Estimated by a model fitted to DFT

We ran estimated r2SCAN+rVV10 on the Ta3B2(110)/InGaO3(0001) interface (remark: this method failed a lab check: work of separation) and found that its work of separation is 3.29 J/m².
We ran estimated r2SCAN+rVV10 on the HgIn(01-12)/InBO3(10-14) interface (remark: this method failed a lab check: work of separation) and found that its work of separation is 0.8 J/m².
When the Ag(111)/Au(110) interface is calculated with estimated r2SCAN+rVV10, the work of separation is 2.25 J/m².
When the NbGe2(0001)/Bi3Se4(0001) interface is calculated with estimated r2SCAN+rVV10, the work of separation is 1.33 J/m².
When the Ru5Si3(100)/Ti4O5(100) interface is calculated with estimated r2SCAN+rVV10, the work of separation is 3.58 J/m².
We ran estimated r2SCAN+rVV10 on Pnma Cr3C2(001) on R-3m LiPb(11-20) and found that its work of separation is 2.15 J/m².
We ran estimated r2SCAN+rVV10 on the YSi(010)/Li2O(111) interface (remark: this method failed a lab check: work of separation) and found that its work of separation is 0.69 J/m².
When the LaRu2(110)/NiSi2(110) interface is calculated with estimated r2SCAN+rVV10, the work of separation is 3.57 J/m².